# A fitted model's guesses for known or invented materials

With ML-r²SCAN+rVV10 with HSE06 band edges, we obtain for the PtGe(001) (Pnma)/Mg3Sb2(10-11) (P-3m1) interface, lattice match 2 (remark: this method failed a lab check) a Schottky barrier to the conduction band of 0.30 eV.